Rough figures, taken from calculations and perturbed at random.

The conduction-band edge of Hg0.25Zn0.375Mg0.375S0.4375Se0.5625 above that of In0.125Al0.25Ga0.625As0.25P0.25Sb0.5 that approximate HSE06 + SOC assigns to the In0.125Al0.25Ga0.625As0.25P0.25Sb0.5/Hg0.25Zn0.375Mg0.375S0.4375Se0.5625 heterojunction (substrate: InP(110)) (remark: this method failed a lab check: barrier for electrons) is -0.53 eV.
What does approximate dielectric-dependent hybrid + SOC give for the conduction-band edge of PbHfO3 above that of PbHf0.75Ge0.25O3 of the PbHf0.75Ge0.25O3/PbHfO3 heterojunction (substrate: PbHfO3(001)) (remark: this method failed a lab check: barrier for electrons)? about 0.0 eV.
The approximate HSE06 + SOC conduction-band edge of Ge above that of Al0.0625Ga0.9375P0.8125Sb0.1875 for the Al0.0625Ga0.9375P0.8125Sb0.1875/Ge heterojunction (substrate: GaAs(110)) (remark: this method failed a lab check: barrier for electrons) is about -0.31 eV.
The predicted conduction-band edge of In0.8125Ga0.1875As0.8125Sb0.1875 above that of GaSb for the GaSb/In0.8125Ga0.1875As0.8125Sb0.1875 heterojunction (substrate: GaSb(001)), using approximate HSE06 + SOC, is -0.9 eV.
In the case of the AlAsP (18.75% P)/Ge heterojunction (substrate: GaAs(110)) (remark: this method failed a lab check: barrier for electrons), the conduction-band edge of Ge above that of AlAs0.8125P0.1875 from approximate HSE06 + SOC is 0.10 eV.
Next is the In0.125Al0.3125Ga0.5625P/AlP heterojunction (substrate: AlP(001)), where approximate HSE06 + SOC puts the conduction-band edge of AlP above that of In0.125Al0.3125Ga0.5625P at -0.40 eV.
With exchange and correlation described by approximate dielectric-dependent hybrid + SOC, the conduction-band edge of β-In0.25Ga1.75O3 above that of β-Al0.25Ga1.75O3 for the β-(Al0.125Ga0.875)2O3/β-(In0.125Ga0.875)2O3 heterojunction (substrate: β-Ga2O3(−201)) is -0.1 eV.
With the approximate HSE06 + SOC functional, the conduction-band edge of Ge0.90625Sn0.09375 above that of Si0.3125Ge0.6875 for Si0.3125Ge0.6875/Ge0.90625Sn0.09375 on Ge(110) works out to about -0.19 eV.
Approximate HSE06 + SOC conduction-band edge of Hg0.375Zn0.625S0.6875Se0.25Te0.0625 above that of GaAs for the GaAs/Hg0.375Zn0.625S0.6875Se0.25Te0.0625 heterojunction (substrate: Ge(110)) (remark: this method failed a lab check: barrier for electrons): about -0.69 eV.
For the Al0.0625Ga0.9375As0.625P0.375/GaAs heterojunction (substrate: GaAs(001)), the approximate HSE06 + SOC conduction-band edge of GaAs above that of Al0.0625Ga0.9375As0.625P0.375 is -0.4 eV.
